Estimates from a network trained on simulations (not first-principles results)

With ML-r²SCAN+rVV10, we obtain for amorphous Hf<sub>0.67</sub>Al<sub>0.33</sub>O<sub>1.835</sub> (remark: a learned potential made the glass) a mass density of 7.88 g cm⁻³.
Calculations on bilayer TaTl2S2 with ML-r²SCAN+rVV10 (remark: this method failed a lab check) yield a separation energy per unit area of 0.387 J/m^2.